Machine-learning estimates, not calculations

{"formula": "sinoite (disilicon dinitride oxide)", "case": "complex formed by a Na interstitial defect and Zr replacing Si (Na_{i}–Zr_{Si})", "xc": "ML-estimated DFT-HSE06", "remark": "shallow levels aren't counted", "(0/+1) donor level below the conduction band [eV]": 1.91}
{"formula": "monoclinic zirconium dioxide", "sg": "P2_1/c", "case": "complex formed by Se replacing O and Hf replacing Zr (SeO–HfZr)", "xc": "estimated DFT-HSE06", "pair binding energy (neutral pair from neutral constituents, positive means attraction) [eV]": -0.01}
{"formula": "diamond cubic silicon", "sg": "Fd-3m", "case": "complex formed by substitutional Sn and substitutional Cd (SnSi–CdSi)", "xc": "surrogate DFT-HSE06", "remark": "shallow levels aren't counted", "(-2/-1) double acceptor level above the valence band [eV]": 1.1}
{"formula": "argutite (germania)", "case": "complex formed by Sr replacing Ge and P replacing Ge (SrGe–PGe)", "xc": "ML-estimated DFT-HSE06", "remark": "shallow levels aren't counted", "(-1/0) acceptor level above the valence band [eV]": 1.21}